Within ML-r2SCAN+rVV10, P4mm BaTiO3(100) on Pmmn Cu3Al(001) (remark: this method failed a lab check) is found to have a work of separation of 1.59 J m⁻².